Surrogate-model predictions

α-quartz SiO2, Ag on Si's site next to P on Si's site
functional: ML-predicted HSE06
remark: shallow levels aren't counted
transition level above valence band (-1/-2): 3.59 eV